Estimates, from a fitted model

Columns: ML-estimated shear modulus [GPa]; ML-estimated highest phonon frequency [cm⁻¹]; ML-estimated thermal conductivity λ [W/(m K)]; ML-estimated modulus of compression [gigapascals]
Ti6CoSiC4 = 131 661 11.5 190
Sr2CeP2Pt4 = 38.4 315 6.1 100
Zn$_3$In$_{0.4}$Ga$_{1.6}$Si$_3$O$_{12}$ = 70 993 2.99 160
Ia-3d Ti$_3$Al$_2$Ge$_3$O$_{12}$ = 73 822 2.56 130
Er$_3$Si$_2$ = 56 303 3.91 80
Co$_2$AlGa$_2$ = 77 374 20.6 150
Lu6TeO12 = 83 751 2.81 170
NbCrRu = 79 306 14.0 240
ScZr = 32.7 188 18.9 70
Ba$_{0.92}$Ni$_4$Sb$_{3.78}$Sn$_{8.22}$ = 40.0 204 19.5 80
Ti4Sn2MoWC4 = 107 683 16.9 190
P-3m1 Mg$_{0.99}$Mn$_{0.01}$O$_2$H$_2$ = 37.0 4004 15.7 41
ZrC0.658Se0.282 = 114 552 18.7 180
Co2Al3Ge = 85 420 16.7 140
Ia-3d Mg$_3$Si$_3$Ga$_2$O$_{12}$ = 85 1025 4.08 160
SrLiMgF5 = 33.8 581 2.35 65
Sn$_2$Sm$_2$S$_7$ = 33.6 347 1.01 73
Pt$_4$Co = 84 204 45.5 260
Si$_2$Mg = 32.3 412 15.0 63
TmH2BrO2 = 29.9 2354 1.75 56
Cmmm Ge$_2$Pt$_7$ = 61 221 5.9 240
Au$_2$IrNb = 65 186 22.2 220
Fe$_2$BaGd$_2$O$_7$ = 70 679 3.21 150
Zr0.25Si0.75C0.94 = 103 893 28.8 190